* rhombohedral InScS$_{3}$ in R3m, #160: ML-r²SCAN+rVV10, quasi-harmonic to first order average linear CTE at room temperature (r2SCAN) 8.3 ppm/K
* orthorhombic Nb$_{3}$Ni$_{2}$SbO$_{12}$ in Cmm2, #35: ML-r²SCAN+U+rVV10 CBM effective mass 1.33 m_0
* amorphous SiO$_{2}$/HfO$_{2}$ with a mixed-oxide dipole layer (50% Al, 50% Po): ML-DFT (r2SCAN) (remark: a learned potential made the glass; this method failed a lab check; the HfO2 is largely crystalline) threshold voltage shift -0.600 V
* Y9Mg6Ti5Ag4N6 in Pmc21: ML-DFT (r2SCAN) ΔH$_{f}$ -0.86 eV/atom
* tetragonal SnTc$_{2}$ZnP$_{4}$ in I$\bar{4}$2m, #121: ML-DFT (r2SCAN) G-modulus 61 GPa
* monoclinic RbKSiSeS$_{2}$ in C2/m, #12: ML-r²SCAN+rVV10 hole eff. mass 2.15 m_0
* GeRe2O6 in P-31m, (10-11) surface, from the bulk band edges: ML-DFT (r2SCAN) E$_{vac}$ − E$_{VBM}$ 5.56 eV
* glassy Ag$_{5}$Sb$_{30}$Se$_{43}$Te$_{22}$: ML-r²SCAN+rVV10 (remark: a learned potential made the glass) density 5.57 g cm⁻³